Please note that all values here are machine-learned estimates of the indicated method's results, not actual calculations or measurements. Some random noise has been added.

In surrogate r2SCAN, the segregation energy (final minus initial energy as the dopant leaves the semiconductor interior for the best interface site) associated with a single In atom replacing Ge where TaGe2 (CrSi2 type) meets Ge(111) (remark: an idealized interface) is about -1.7 eV.
In the surrogate r2SCAN description of a layer of Ta(110) on a substrate of TiB(101) (FeB structure) with N at a dose of 4.3e14 cm^-2 sandwiched between them (remark: not checked against measurements), the interfacial work of separation is 3.78 J/m2.
For the Mg(0001)-on-Hf-ended SrHfO3(101) (orthorhombic perovskite structure) interface carrying C at 9.8 atoms per nm² (remark: this method failed a lab check: a work of adhesion's change between two substrates), surrogate r2SCAN+rVV10 gives the impurity-modified work of separation as about 0.8 J/m2.
Surrogate r2SCAN puts the segregation energy (final minus initial energy as the dopant leaves the semiconductor interior for the best interface site) for amorphous Al2Mg2O5 on Si(001) with an interstitial S atom at the interface (remark: an idealized interface; a learned potential made the glass) at about -1.6 eV.
The short answer is that the surrogate HSE06 neutral-interstitial binding energy for the complex formed when one Zn atom in an interstitial position joins the dopant-decorated vacancy Zn2V in germanium is 3.1 eV.
The surrogate r2SCAN functional places the segregation energy (energy change on moving the dopant from inside the semiconductor to its most stable interface site) for the Sc interstitial placed at the Mo-on-Ge(111) interface (remark: an idealized interface) at about -3.1 eV.
We consider interstitial Mn immediately neighbouring one Al atom in place of a host Ga atom in zinc-blende GaAs, for which the surrogate HSE06 pair binding energy (neutral charge states, negative if unbound) is 0.09 eV.
Surrogate HSE06 puts the binding energy (neutral pair relative to its separate neutral parts, positive if bound) for SiGe, ordered as zinc blende (the real alloy is random) with the Zn_Si substitutional defect sitting right next to Sn at a site normally held by Si at 0.0 eV.
When the Ca(001)/Hf-ended aluminium diboride-type HfB2(0001) interface with 3.2e14 atoms/cm² of H (remark: this method has passed no lab check, and failed one on pairs that react) is treated with surrogate r2SCAN+rVV10, the work of separation is 1.81 J/m2.
The surrogate HSE06 data give the defect-pair binding energy (all species neutral, positive for attraction) for the nearest-neighbour configuration of substitutional Al on the N site and interstitial Sc in orthorhombic Si2N2O as 3.88 eV.
For the nearest-neighbour pair of Hf on the Ga sublattice and Be occupying one Zn site in crystalline InGaZnO4, with Ga and Zn ordered in rows (remark: all defects neutral), the defect-defect binding energy expected from surrogate HSE06 is 0.87 eV.
With surrogate r2SCAN, the interfacial segregation energy for the Pd_i defect in the interfacial region of PtAl2/Si(110) (remark: an idealized interface) is -2.07 eV.
Turning to the Cu_i defect at the junction of Nb3Sn and Si(110) (remark: an idealized interface), the surrogate r2SCAN solute segregation energy (energy with the dopant at its preferred interface site less that with it in the semiconductor) amounts to -1.7 eV.
